Approximate values: calculated results with some random noise added.

Applied to 1L-MoSe₂ contacted by vanadium(110), approximate r2SCAN+rVV10 gives the unrelaxed work of separation as about 1.9 J/m².
Q: What is the approximate r2SCAN+rVV10 unrelaxed work of separation for monolayer antimonene on ZrSiTe? A: 0.11 J/m².
Turning to the crystalline PtW/a-ZrO₂ interface, interfacial oxygen 2 nm⁻² (remark: a learned potential made the glass), the approximate r2SCAN meta-GGA unrelaxed work of separation amounts to about 3.47 J/m².
Based on approximate r2SCAN+rVV10, the unrelaxed work of separation for 1L-h-BN contacted by magnesium(101̄0) is estimated at about 0.46 J/m².
In the case of 1L-BiOCl contacted by nickel disilicide (110), the unrelaxed work of separation from approximate r2SCAN+rVV10 is about 0.1 J/m².
Within the approximate r2SCAN+rVV10 approximation, the unrelaxed work of separation for monolayer PdSe2 on Nb2CS2 takes the value about 0.12 J/m².
Using approximate r2SCAN meta-GGA, we find that the unrelaxed work of separation for crystalline Mo3Ag on amorphous HfSiO4 with 2 O/nm² between them (remark: a learned potential made the glass) is about 1.20 J/m².
Checked the approximate r2SCAN meta-GGA unrelaxed work of separation for the crystalline TaVN₂/a-HfO₂ interface, interfacial oxygen 2 nm⁻² (remark: a learned potential made the glass) and got 3.49 J/m².
For 1L-arsenene contacted by cobalt(101̄0) (remark: the sheet didn't stay whole), the approximate r2SCAN+rVV10 unrelaxed work of separation is about 2.19 J/m².
In this work, the unrelaxed work of separation for the crystalline strontium/a-Al₂O₃ interface (remark: a learned potential made the glass) at the approximate r2SCAN meta-GGA level is 2.91 J/m².
In this work, the unrelaxed work of separation for the crystalline vanadium carbide/a-ZrO₂ interface, interfacial oxygen 4.5 nm⁻² (remark: a learned potential made the glass) at the approximate r2SCAN meta-GGA level is 3.74 J/m².
The approximate r2SCAN meta-GGA functional places the unrelaxed work of separation for the largely disordered BaTi/a-HfO₂ interface, interfacial oxygen 2 nm⁻² (remark: a learned potential made the glass) at 2.92 J/m².
Estimated unrelaxed work of separation for the crystalline Mo₃Os/a-HfO₂ interface, interfacial oxygen 4.5 nm⁻² (remark: a learned potential made the glass) (approximate r2SCAN meta-GGA): about 3.0 J/m².
